Output of a DFT surrogate for real and hypothetical materials (not simulated directly)

We ran ML-r2SCAN on a neutral vacant copper site in Tl3CuO2 (P41212, No. 92) (Cu-rich) and found that its formation enthalpy is 0.87 eV.

When a neutral Pt vacancy in BiPtSe (P213) (Pt-rich) is calculated with ML-r2SCAN, the formation enthalpy is 0.66 eV.

We ran ML-r2SCAN on a neutral vacant sulfur site in Th3Ga2S2 (Immm, No. 71) (S-rich) and found that its formation enthalpy is 4.78 eV.

When a neutral Ag vacancy in ZrAg5 (C2/m) (Ag-rich) is calculated with ML-r2SCAN, the formation enthalpy is 0.86 eV.

When a neutral vacant cesium site in CsSeO3 (Pnma, No. 62) (Cs-rich) is calculated with ML-r2SCAN+U, the formation enthalpy is 5.95 eV.

When a neutral vacant antimony site in Cu2ZrSb3 (C2/m, No. 12) (Sb-rich) is calculated with ML-r2SCAN+rVV10, the formation enthalpy is 1.37 eV.

We ran ML-r2SCAN on a neutral vacant phosphorus site in TaVP (Pnma, No. 62) (P-rich) and found that its formation enthalpy is 3.69 eV.

When a neutral O vacancy in InTaO4 (P2/c) (O-rich) is calculated with ML-r2SCAN+rVV10, the formation enthalpy is 5.11 eV.

When a neutral vacant titanium site in CaTiO3 (Imma, No. 74) (Ti-rich) is calculated with ML-r2SCAN, the formation enthalpy is 14.41 eV.

When a neutral N vacancy in Zn3Sc10N12 (R3) (N-rich) is calculated with ML-r2SCAN, the formation enthalpy is 1.55 eV.

We ran ML-r2SCAN on a neutral vacant nitrogen site in MnZrN2 (P63/mmc, No. 194) (N-rich) and found that its formation enthalpy is 2.00 eV.

We ran ML-r2SCAN on a neutral vacant nitrogen site in Sr4Ga2N (I41/amd, No. 141) (N-rich) and found that its formation enthalpy is 2.41 eV.

We ran ML-r2SCAN on a neutral N vacancy in MgIn2SiN4 (P21/m) (N-rich) and found that its formation enthalpy is 2.18 eV.

When a neutral vacant aluminum site in FeAl (Pm-3m, No. 221) (Al-rich) is calculated with ML-r2SCAN, the formation enthalpy is 2.20 eV.

When a neutral O vacancy in SrCa7O12 (Im-3) (O-rich) is calculated with ML-r2SCAN+U, the formation enthalpy is 0.70 eV.

We ran ML-r2SCAN on a neutral vacant zirconium site in AlZrN2 (P4/mmm, No. 123) (Zr-rich) and found that its formation enthalpy is 0.94 eV.